Cs<sub>4</sub>Er<sub>4</sub>Cd<sub>4</sub>Te<sub>9</sub>S<sub>3</sub> in Cmcm, temperature: 300 | ML-r2SCAN | κ<sub>L</sub> (avg., isotopically pure, 300 K, r2SCAN-BTE): 0.7 W/(m·K)
YGa<sub>3</sub>O<sub>6</sub> in P2/c | ML-r2SCAN | κ<sub>L</sub> (avg., isotopically pure, 300 K, r2SCAN-BTE): 5 W/(m·K)
Mg<sub>3</sub>W<sub>2</sub>As<sub>4</sub> in C2/c | ML-r2SCAN | κ<sub>L</sub> (avg., isotopically pure, 300 K, r2SCAN-BTE): 3.1 W/(m·K)
Hg<sub>2</sub>GeSe<sub>4</sub> in Pc | ML-r2SCAN+rVV10 | κ<sub>L</sub> (avg., isotopically pure, 300 K, r2SCAN-BTE): 0.5 W/(m·K)